Calculated results with some random noise added

According to approximate r2SCAN, In(Au) diffusing via V(Au) in Au (Fm-3m) (fcc) has a long-range migration barrier (in all three dimensions) of 0.3 eV. According to approximate HSE06, a vacant O site immediately neighbouring the O vacancy in monoclinic ZrO2 (P21/c) has a +1/0 level relative to the VBM of 4.47 eV. According to approximate HSE06, Cl at a site normally held by O next to the Si-on-Al substitution in α-Al2O3 (R-3c) has a binding energy (positive if they attract) (between neutral defects) of 3.33 eV. At the approximate HSE06 level, the first-neighbour pair formed by Zr at a site normally held by Hf and one Si atom in place of a host Hf atom in monoclinic HfO2 shows a binding energy at E_F = the host's own trapped hole's level of 0 eV. According to approximate HSE06, P substituting for C in the first coordination shell of one N atom in place of a host C atom in cubic diamond (C) has an energy lowering upon pairing, N_C(-1) + P_C(+1) → N_C–P_C(0) of 2.45 eV. At the approximate r2SCAN level, W(i)(0) in zinc-blende GaAs (remark: At the highest saddle the closed shell isn't the lowest electronic state; If the spin changes on the way, to 2 unpaired electrons, the barrier in r2SCAN in the smaller cell could be as low as 1.54 eV) shows a migration barrier (in all three dimensions) of 2 eV. At the approximate HSE06 level, nitrogen at an oxygen site beside nitrogen at an oxygen site in zircon, ZrSiO4 shows a complex binding energy, N_O(0) + N_O(+1) → N_O–N_O(+1) of 2.34 eV. According to approximate r2SCAN, interstitial N carrying total charge +1 in ZnSe (F-43m) (zinc-blende, unpaired electrons: 2) (remark: If the spin changes on the way, to 0 unpaired electrons, the barrier in r2SCAN could be as low as 0.99 eV; If the spin changes on the way, to 0 unpaired electrons, the barrier in HSE06 could be as low as 1.06 eV; In r2SCAN, in the smaller cell, this record's own spin lies at only 0.99 eV at the highest saddle of the path with 0 unpaired electrons) has a long-range migration barrier (in all three dimensions) of 1.29 eV. According to approximate HSE06, the C-on-Ga substitution directly beside a single Sn atom replacing Ga in wurtzite GaN has a binding energy (positive if they attract) (Fermi level at the valence band's top) of -0.6 eV. At the approximate HSE06 level, a P atom occupying a Se site beside Mo on the W site in 2H-WSe2 shows a thermodynamic 0/-1 level above the valence band of -0.15 eV. At the approximate HSE06 level, W on the In site paired with an O interstitial in bixbyite In2O3 shows a neutral-state association energy of 3.59 eV. According to approximate HSE06, the nearest-neighbour configuration of a single Na atom replacing Zn and one Ga atom in place of a host Zn atom in wurtzite ZnO (P63mc) (remark: a level of Na_Zn may be missing) has an energy released by the reaction Ga_Zn(+1) + Na_Zn(-1) → Ga_Zn–Na_Zn(0) of 0.57 eV.